These calculated values have been blurred a little, so none is exact

α-Al2O3, extra, interstitial H atom beside Mg replacing an Al atom by approximate HSE06 → binding energy (positive if they attract) (Mg_Al(-1) + H_i(+1) → Mg_Al–H_i(0)) 0.72 eV
HfZrO4 (Pc), one Y atom in place of a host Zr atom with a single O vacancy as its nearest neighbour, an ordered alloy by approximate HSE06 → binding energy (positive if they attract) (Y_Zr(-1) + v_O(0) → Y_Zr–v_O(-1)) -0.12 eV